Estimated by a model fitted to DFT

Q: What does surrogate r2SCAN+rVV10 give for Sc(0001) on BaWO4(101) (scheelite structure) (remark: this method failed a lab check: a work of adhesion's change between two substrates)?
A: The work of separation is 1.05 J/m².

Q: What does surrogate r2SCAN+rVV10 give for cubic LaMg (110) covered by hexagonal TiB₂ (0001)?
A: The work of separation is 3.69 J/m².

Task: estimate the surrogate r2SCAN+rVV10 result for rhombohedral RbYS₂ (0001) covered by hexagonal Ti₂InN (0001) (remark: this method failed a lab check: work of separation).
Answer: work of separation 0.29 J/m²

Q: What does surrogate r2SCAN+rVV10 give for body-centered tetragonal In (101) covered by rhombohedral NiS (11-20)?
A: The work of separation is 1.15 J/m².

Q: What does surrogate r2SCAN+rVV10 give for hexagonal Ti (0001) covered by hexagonal VB₂ (10-12)?
A: The work of separation is 5.48 J/m².

Task: estimate the surrogate r2SCAN+rVV10 result for cubic BeS (110) covered by cubic Si (110).
Answer: work of separation 0.9 J/m²

Q: What does surrogate r2SCAN+rVV10 give for β-SiB₃ (010) covered by cubic FeRh (110) (remark: this method failed a lab check: work of separation)?
A: The work of separation is 3.34 J/m².

Task: estimate the surrogate r2SCAN+rVV10 result for Ti (0001) on top of PbF₂ (111) (remark: this method failed a lab check: a work of adhesion's change between two substrates).
Answer: work of separation 2.21 J/m²